Estimated by a model fitted to DFT

Within ML-r2SCAN, migration of the La interstitial in diamond-cubic C (+1 charge state) is found to have a migration barrier of 3.14 eV.
Within estimated HSE06, migration of the Br interstitial in garnet Al5O12Y3 (+1 charge state) is found to have a migration barrier of 0.77 eV.
Within estimated r2SCAN, Br migration by the interstitial mechanism in Sc2O3 (space group Ia-3) (bixbyite, charge -1) is found to have a migration barrier of 1.6 eV.
Within estimated r2SCAN, migration of the Sn interstitial in bulk 2H-S2W (neutral) is found to have a migration barrier of 1.13 eV.